Estimates, from a fitted model

Columns: ML-estimated formation energy [eV atom⁻¹]; ML-estimated melting point [K]; ML-estimated thermal conductivity [W/(m K)]; ML-estimated bulk modulus K [GPa]
HSbS₂, -0.20 586 1.9 19
ZrTe₂S₈, -0.48 806 1.1 20
AgCO, -0.33 849 1.6 47
LuYO₃, -3.92 2587 4.7 160
Pd₂IrMn₂La, -0.56 1498 11 120
Mg2Be17, -0.03 1640 80 100
Ni₃As, -0.32 1216 14 180
GdClS, -2.48 1480 1.4 61
TaLa₃Se₇, -1.81 1756 0.61 56
As₃Ho, -0.78 1361 8.0 73
Pb₆Rh₆S₅O₃₀, -1.33 1210 2.3 70
K2Sb8O13, -1.59 958 1.8 28
TiRb₂I₆, -1.26 762 0.45 12
Co₂SbGa, -0.20 1284 18 140
BeYbKH₆, -0.41 861 3.5 25
Zn0.25Cd0.75P2H0.05, -0.22 1025 2.7 55